Machine-learning estimates, not calculations

With estimated HSE06, we obtain for interstitial N adjacent to Sn on the Hf sublattice in monoclinic HfO2 (remark: shallow levels aren't counted) a transition level for +1/-1 relative to the VBM of 2.56 eV.

Calculations on the Re_Ga-S_P pair in zinc-blende GaP (F-43m) with ML-predicted HSE06 yield a pair binding energy (Re_Ga(0) + S_P(+1) → Re_Ga–S_P(+1)) of 0.37 eV.

With surrogate HSE06, we obtain for substitutional Mo on the Al site neighboring vanadium at an interstitial site in alpha-aluminum oxide (#167) (remark: shallow levels aren't counted) an E(3+/4+) - E_VBM of 1.95 eV.

With ML-r2SCAN, we obtain for interstitial Pt with charge 0 in zinc-blende InP a kinetic barrier to long-range diffusion of 0.74 eV.

Calculations on Sc at a site normally held by Al and substitutional Mo on the Al site on neighbouring sites in wurtzite AlN (P63mc) with ML-HSE06 yield a binding energy (positive if they attract) (Mo_Al(-1) + Sc_Al(0) → Mo_Al–Sc_Al(-1)) of 0.34 eV.

Calculations on the Ag_Si-Mn_Si complex in Si2N2O (Cmc21) with ML-estimated HSE06 yield an energy lowering upon pairing, Ag_Si(-3) + Mn_Si(-1) → Ag_Si–Mn_Si(-4) of -1.41 eV.

Calculations on S substituting C and migrating via a C vacancy in charge state -2 in SiC (3C) with ML-r2SCAN yield a migration enthalpy of 4.11 eV.

Calculations on the +3 state of Ni_i in ZrSiO4 (zircon-type) with ML-estimated HSE06 yield a migration enthalpy of 0.55 eV.

With ML-estimated r2SCAN, we obtain for F on O moving with a neighbouring V_O in charge state +1 in TiO2 (rutile) a hopping barrier for long-range diffusion of 1.74 eV.

With ML-estimated HSE06, we obtain for Fe on Ga's site next to interstitial Ga in wurtzite GaN (P63mc) a reaction energy gain for Fe_Ga(0) + Ga_i(+3) → Fe_Ga–Ga_i(+3) of 1.03 eV.

With estimated HSE06, we obtain for Ni migration by the interstitial mechanism in ZnO (P63mc) (wurtzite, charge 0) a migration energy of 0.75 eV.

With estimated HSE06, we obtain for substitutional P on the F site directly beside substitutional P on the F site in fluorite CaF2 (remark: shallow levels aren't counted) a +6/+4 charge-state transition energy above the VBM of 1.83 eV.